Source of all values: a machine-learned model estimating the named method's output, not calculations or measurements. Some random noise has been added.

For a complex of one vacancy and one Bi and three C on adjoining lattice sites in Si, the vacancy-dopant cluster binding energy (amount by which the neutral cluster lies below all its isolated neutral parts) expected from estimated HSE06 is 4.05 eV.
The estimated HSE06 result for the trap binding energy (last interstitial only, all species neutral, positive if trapped) of Cu at an interstitial site bound to a dopant-vacancy complex of composition Te3V in silicon is 2.1 eV.
Q: What is the estimated HSE06 binding energy for a defect pair in Ge (Fd-3m) with interstitial B next to the N_i defect (remark: all defects neutral)? A: 3.1 eV.
Here the defect-pair binding energy for Fe at a site normally held by Si paired with an interstitial Co atom at nearest-neighbour distance in Si (remark: all defects neutral) is given by estimated HSE06 as 1.7 eV.
The predicted capture energy (drop in energy on adding one neutral interstitial to the neutral cluster) for one Mo atom in an interstitial position attached to a vacant site bordered by one N in substitutional positions in germanium, using estimated HSE06, is 4.4 eV.
Question: For substitutional H on the Si site adjacent to Zr on the Si sublattice in SiGe (F-43m), what is the pair dissociation energy (energy needed to split the neutral pair into isolated neutral defects) in estimated HSE06? Answer: about 1.9 eV.
With the estimated HSE06 functional, the interstitial trapping energy for the defect in silicon made by adding the B interstitial to a vacancy with four Al on neighbouring lattice sites (remark: all defects neutral) works out to about 3.5 eV.
The estimated HSE06 prediction for the trap binding energy (last interstitial only, all species neutral, positive if trapped) of a monovacancy with four As substituted in its first shell in Si after capturing Ru at an interstitial site is 1.0 eV.
In this work, the total neutral-cluster binding energy for the dopant-decorated vacancy SnAlV in germanium at the estimated HSE06 level is 1.37 eV.
In the estimated HSE06 description of a single Pt interstitial and Re on the Si sublattice in adjacent positions in the silicon lattice, the complex binding energy (sum of the two neutral formation energies minus that of the neutral pair) is 2.77 eV.
Result for the Cl_Si substitutional defect and one W atom in an interstitial position in adjacent positions in the silicon lattice, estimated HSE06 level, association energy (energy released on pairing, with all species neutral): 2.07 eV.
With estimated HSE06, the pairing energy (isolated neutral defects minus neutral pair, positive if bound) for one C atom in an interstitial position in the first coordination shell of W at an interstitial site in SiGe, ordered as zinc blende (the real alloy is random) is about 1.5 eV.
Estimated HSE06 predicts the binding energy (energy released when two neutral defects form a neutral pair) for substitutional Sn on the Si site adjacent to Cr occupying one Ge site in SiGe, ordered as zinc blende (the real alloy is random) to be 0.6 eV.
